Rough figures, taken from calculations and perturbed at random

crystal  symmetry  case  functional  remark  result
monoclinic ZrO2  -  In_i carrying total charge +1  approximate r2SCAN  -  long-range migration barrier (within the (1 0 0) plane) 1.99 eV
tetragonal SrTiO3  -  interstitial F carrying total charge -1  approximate r2SCAN  -  rate-limiting migration barrier (within the (1 1 0) plane) 1.21 eV
monoclinic HfO2  P21/c  Zr-on-Hf substitution immediately neighbouring Mg on the Hf sublattice  approximate HSE06  -  0/-2 level, VBM-referenced 1.82 eV
bulk 2H-WSe2  -  N on the Se sublattice paired with the P_Se substitutional defect at nearest-neighbour distance  approximate HSE06  N_Se–P_Se(-2) has its parts in two layers  binding energy associated with N_Se(-1) + P_Se(-1) → N_Se–P_Se(-2) -0.14 eV
rutile SnO2  P42/mnm  nearest-neighbour pair of the Ga_Sn substitutional defect and one F atom in place of a host O atom  approximate HSE06  -  charge-conserving binding energy for F_O(+1) + Ga_Sn(-1) → F_O–Ga_Sn(0) 0.87 eV
cuprite Cu2O  -  substitutional Na on the Cu site and Mg substituting for Cu on neighbouring sites  approximate HSE06  -  binding energy for E_F pinned at the valence band's top 0.75 eV
α-Al2O3  R-3c  nearest-neighbour configuration of one Ca atom in place of a host Al atom and one Ca atom in place of a host Al atom  approximate HSE06  -  energy lowering upon pairing, Ca_Al(-1) + Ca_Al(0) → Ca_Al–Ca_Al(-1) 0.39 eV
SiC  F-43m  interstitial Ta diffusion, 3C, charge +4, unpaired electrons: 1  approximate HSE06  -  kinetic barrier to long-range diffusion (in all three dimensions) 1.76 eV
zinc-blende GaAs  -  gallium substituting for arsenic paired with sulfur at an arsenic site  approximate HSE06  -  binding energy with the Fermi level at mid-gap 0.73 eV
bixbyite In2O3  Ia-3  complex of the W_In substitutional defect and a single C atom replacing O at nearest-neighbour separation  approximate HSE06  a level of C_O–W_In may be missing  complex binding energy, C_O(+2) + W_In(+3) + 4 e⁻ → C_O–W_In(+1) 2.7 eV
c-Si  -  1NN complex of Sb on the Si sublattice with an extra Si atom between lattice sites  approximate HSE06  -  binding energy associated with Sb_Si(+1) + Si_i(+2) → Sb_Si–Si_i(+3) -0.53 eV
GaN  -  interstitial S atoms with charge 0, wurtzite  approximate r2SCAN  -  migration barrier (within the (0 0 1) plane) 1.3 eV
argutite (GeO2)  -  N substituting for O adjacent to As occupying one Ge site  approximate HSE06  As_Ge–N_O(+6) may not be converged; As_Ge–N_O(+4) has rearranged away from the named sites; As_Ge–N_O(+4) may not be converged; the host may rearrange around As_Ge–N_O(+6)  +6/+4 ionization level above the VBM -0.14 eV
anatase TiO2  -  nearest-neighbor pair of Nb on the Ti site and Mg in place of one Ti atom  approximate HSE06  -  binding energy for E_F pinned at the conduction band's bottom 0.01 eV
crystalline InGaZnO4, with Ga and Zn ordered in rows  -  N on the O sublattice with N occupying one O site as its nearest neighbour  approximate HSE06  -  +1/-1 level, VBM-referenced 2.14 eV
zircon, ZrSiO4  -  complex of La substituting for Zr and Y substituting for Zr  approximate HSE06  -  position of the -1/-2 level above the VBM 0.86 eV